ML-r2SCAN with hybrid band edges gives the amorphous Si0.6Nb0.4O2.2/ML MoS2 interface (remark: a learned potential made the glass; this method failed a lab check) an electron barrier of 1.04 eV.
ML-r2SCAN with hybrid band edges predicts that the amorphous Ca0.8Al0.2O1.1/Si3Ge interface (remark: a learned potential made the glass; this method failed a lab check) has an electron barrier of 1.68 eV.
ML-r2SCAN with hybrid band edges gives the amorphous La2Zr2O7/Si3Ge interface (remark: a learned potential made the glass; this method failed a lab check) an electron barrier of 1.92 eV.
ML-r2SCAN with hybrid band edges gives the amorphous Al0.8Sr0.2O1.02N0.25/4H-SiC interface (remark: a learned potential made the glass; this method failed a lab check) an electron barrier of 0.64 eV.
ML-r2SCAN with hybrid band edges predicts that the amorphous Ta0.8Hf0.2O2.4/Ge interface (remark: a learned potential made the glass; this method failed a lab check) has an electron barrier of 1.77 eV.
ML-r2SCAN with hybrid band edges predicts that the amorphous Si0.7Nb0.3O2.15/ML WS2 interface (remark: a learned potential made the glass; this method failed a lab check) has an electron barrier of 0.90 eV.
ML-r2SCAN with hybrid band edges gives the amorphous Hf0.5Pr0.5O1.5N0.17/GaN interface (remark: a learned potential made the glass; this method failed a lab check; 4f levels left out) an electron barrier of 1.60 eV.
ML-r2SCAN with hybrid band edges gives amorphous NdTaO4 on 4H-SiC (remark: a learned potential made the glass; this method failed a lab check; 4f levels left out) an electron barrier of 0.33 eV.
ML-r2SCAN with hybrid band edges predicts that amorphous Pr0.5Ti0.5O1.5N0.17 on monolayer MoTe2 (remark: a learned potential made the glass; this method failed a lab check; 4f levels left out) has an electron barrier of 1.91 eV.
ML-r2SCAN with hybrid band edges predicts that the amorphous La0.6Ta0.4O1.9/ML MoSe2 interface (remark: a learned potential made the glass; this method failed a lab check) has an electron barrier of 2.71 eV.
ML-r2SCAN with hybrid band edges predicts that the amorphous Mg0.7Si0.3O1.3/SiGe3 interface (remark: a learned potential made the glass; this method failed a lab check) has an electron barrier of 2.72 eV.
ML-r2SCAN with hybrid band edges gives the amorphous Ta0.9Nb0.1O2.5/GaN interface (remark: a learned potential made the glass; this method failed a lab check) an electron barrier of 1.15 eV.